About these data: all values are estimated by a machine-learned model of the named method and are neither calculated nor measured. Some random noise has been added.

Our ML-estimated r2SCAN estimate of the segregation energy per atom (most stable interface position minus a position inside the semiconductor) for the N interstitial placed at the ZrNi2Si2-on-Si(001) interface (remark: an idealized interface) is -2.2 eV.
The predicted neutral binding energy (referenced to the two isolated neutral defects, positive if pairing is favoured) for the first-neighbour pair formed by the Pd-on-Ge substitution and substitutional Be on the Ge site in Ge (Fd-3m), using ML-estimated HSE06, is about 0.6 eV.
ML-estimated r2SCAN | an interface between ScNiGa2 and Si(001) containing an extra S atom between lattice sites (remark: an idealized interface) | energy of segregation (dopant at the optimal interface site minus dopant in the semiconductor) | -2.79 eV
In the ML-estimated HSE06 description of the Co_i defect in the first coordination shell of one Re atom in place of a host Si atom in SiGe, the binding energy (separated minus paired, all defects neutral) is about 1.65 eV.
The predicted attachment energy (one extra neutral interstitial joining a neutral cluster, positive if bound) for a dopant-vacancy complex of composition Al3V in Ge (Fd-3m) with an interstitial Fe atom attached, using ML-estimated HSE06, is 2.7 eV.
In the case of the nearest-neighbour pair of the Nb_Si substitutional defect and substitutional Sn on the Si site in SiGe, ordered as zinc blende (the real alloy is random) (remark: all defects neutral), the pair binding energy from ML-estimated HSE06 is about 0.49 eV.
Note that the ML-estimated HSE06 interstitial trapping energy (energy before capture minus energy after, neutral charge states throughout) for Ti at an interstitial site held at the vacancy-dopant cluster Ga2V in Ge is 2.51 eV.
What does ML-estimated HSE06 give for the interstitial trapping energy (energy before capture minus energy after, neutral charge states throughout) of Si (Fd-3m) containing interstitial Pt attached to the SeV complex? 4.6 eV.
With ML-estimated HSE06, the defect binding energy (pair and separate parts all uncharged, positive means bound) for a defect pair in SiGe, ordered as zinc blende (the real alloy is random) with a single Cd atom replacing Si next to Bi occupying one Si site is 1.0 eV.
The value we adopt for the ML-estimated r2SCAN+rVV10 separation energy per unit area (after relaxation, impurity kept on the side that minimizes the energy) of TiAl(101) in contact with rock salt-type CaO(001) across an interface containing F at a coverage of 0.30 ML (remark: this method failed a lab check: a work of adhesion's change between two substrates) is 0.72 J/m2.
Here the pairing energy (isolated neutral defects minus neutral pair, positive if bound) for a defect pair in Ge (Fd-3m) with Cd on the Ge sublattice next to interstitial Ni is given by ML-estimated HSE06 as 1.6 eV.
For In on a host lattice site where Ca5Si3 (relaxed from COD 1525743) meets Ge(111) (remark: an idealized interface), the ML-estimated r2SCAN best-site segregation energy (interface minus semiconductor interior) is -0.6 eV.
Our ML-estimated HSE06 estimate of the binding energy (drop in energy from two distant neutral defects to one neutral pair) for the nearest-neighbour pair of a single Au interstitial and Au at a site normally held by In in In0.5Ga0.5As, with In and Ga in alternate (001) planes (the real alloy is mostly random) is 0.86 eV.
Applied to an interstitial Au atom and substitutional F on the O site side by side in In2O3 (Ia-3), ML-estimated HSE06 gives the neutral-pair binding energy as 0.9 eV.
